{"formula": "YGa/ZnO(0001) interface", "xc": "ML-DFT-r2SCAN", "interface energy [J/m²]": -4.80}